Values estimated by a neural network for known or invented materials (not calculations):

| Compound | Space group | System | Functional | Remark | Result |
|---|---|---|---|---|---|
| CeAuGa<sub>3</sub>(010) | C2/m | - | ML-r²SCAN | - | work function 4.0 eV |
| TiHfC | P4/nmm | neutral C vacancy, in the carbon-rich limit | ML-r²SCAN | - | energy of formation 3.0 eV |
| V3Pt on Si(110) | - | - | ML-r2SCAN with HSE06 band edges | this method failed a lab check | n-type Schottky barrier 0.5 eV |
| Ca<sub>2</sub>Mg<sub>3</sub>Zn<sub>3</sub>Cd<sub>2</sub>Te<sub>5</sub>O<sub>5</sub> | P-1 | - | ML-HSE | - | high-frequency dielectric constant 5.9 |